Estimated by a model fitted to DFT

## P63/mmc RhTe(10-10) on top of Fdd2 Ba3P4(010)
ML-predicted r2SCAN+rVV10 results
remark: this method failed a lab check: work of separation
ideal work of separation: 0.9 J/m2

## P4/mmm TaRu(101) on top of Pm-3m BaSnO3(110)
ML-predicted r2SCAN+rVV10 results
remark: this method failed a lab check: work of separation
ideal work of separation: 3.3 J/m2

## Fm-3m LaMg3(100) on top of P63/mmc Hf3Al3C5(0001)
ML-predicted r2SCAN+rVV10 results
ideal work of separation: 2 J/m2

## Pmmn Cu3Sn(001) on top of P63/mcm Zr5Al3C(10-10)
ML-predicted r2SCAN+rVV10 results
ideal work of separation: 2.6 J/m2

## R-3m RbTmS2(10-14) on P-3m1 Mg3Sb2(0001)
ML-predicted r2SCAN+rVV10 results
ideal work of separation: 0.9 J/m2

## Cmcm ZrGe2(021) on top of Fm-3m ThO2(110)
ML-predicted r2SCAN+rVV10 results
remark: this method failed a lab check: work of separation
ideal work of separation: 0.7 J/m2

## Fm-3m Na2S(111) on top of R-3m RbSmS2(0001)
ML-predicted r2SCAN+rVV10 results
ideal work of separation: 0.4 J/m2

## P21/m NbSe3(10-1) on top of P63/mmc Zn(0001)
ML-predicted r2SCAN+rVV10 results
ideal work of separation: 0.4 J/m2